Task: estimate the ML-r2SCAN+rVV10 result for ordered K1.75Rb0.25O (R-3m).
Answer: ⟨ω_ph⟩ 165 1/cm

Q: What does ML-r²SCAN give for Al1 Ti5 (C2/m)?
A: The Im ε_inter at ħω = 1 eV is 43.3.

Task: estimate the ML-r²SCAN result for Pd3PtGe2 (Ibam).
Answer: Im ε_inter at ħω = 2 eV 22.7

Q: What does ML-r2SCAN+rVV10 with HSE06 band edges give for F on Se's site in LaSe2 (P21/c) (in the growth that favours it most) (remark: further charges may be stable)?
A: The defect formation energy at the valence band maximum (q = 0) is 1.68 eV.